# Properties predicted by machine learning for materials that may not exist (not first-principles results)

In$_{6}$PtCa (space group P4/mmm, tetragonal), neutral Ca vacancy (V$_{Ca}$), Ca-rich | ML-DFT (r2SCAN) | formation energy 2.15 eV
Ga$_{3}$AgLa$_{4}$ (space group I4/mmm, tetragonal), neutral Ag vacancy (V$_{Ag}$), Ag-rich | ML-DFT (r2SCAN) | formation energy 0.62 eV